Learned estimates of DFT results for known or invented materials (not first-principles results).

1. Na₃BO₃(0001) surface in P6₃/m, from the bulk band edges: ML-HSE06 valence band maximum below the vacuum level 5.41 eV
2. CrTa₁₁N₁₂ in Pnma: ML-HSE06 estimated energy gap 0.00 eV
3. SnF₃(011̄2) surface in R3̄c: ML-r²SCAN+U valence band maximum below the vacuum level 7.63 eV
4. Cu₃ZnGa₂In₃ in P6̄2m: ML-r2SCAN shear modulus of elasticity 25.3 GPa
5. Cs₂OsO₂Cl₄ in I4/mmm: ML-r²SCAN+rVV10 conduction-band effective mass 5.4 m_0
6. LaAg₂NiSc₄O₁₂ in Immm: ML-r²SCAN+U bulk modulus 178 GPa
7. Br in Ni at 650 K: ML-r2SCAN ΔG_seg (bulk → GB) -1.26 eV
8. (In,Ca)O_x-inserted amorphous SiO₂/HfO₂ at a cation dose of 3.6×10¹⁴ cm⁻² (50% In, 50% Ca): ML-r2SCAN (remark: a learned potential made the glass; this method failed a lab check; the HfO2 is largely crystalline) threshold-voltage change (ΔV_TH) -0.581 V
9. In₀.₀₆₂₅Ga₀.₉₃₇₅Sb–AlAs₀.₅Sb₀.₅ heterointerface, (001) orientation, at the in-plane lattice constant of InAs: ML-HSE06 + SOC (remark: this method failed a lab check) CBO (AlAs₀.₅Sb₀.₅ − In₀.₀₆₂₅Ga₀.₉₃₇₅Sb) 0.14 eV
10. (B,Sc)O_x-inserted amorphous SiO₂/HfO₂ at a cation dose of 10.9×10¹⁴ cm⁻² (50% B, 50% Sc): ML-r2SCAN (remark: a learned potential made the glass; this method failed a lab check; the HfO2 is largely crystalline) threshold-voltage change (ΔV_TH) -0.173 V
11. Cu₃NbSe₂S₂ in Cmm2, Zr_Nb defect, in the growth that favours it most: ML-r²SCAN with HSE06 band edges (remark: further charges may be stable) defect formation enthalpy with the Fermi energy at midgap 0.51 eV
12. Y₃Au₂ on top of ZnO(0001̄): ML-r²SCAN with HSE06 band edges (remark: this method failed a lab check) barrier height Φ_Bn -0.08 eV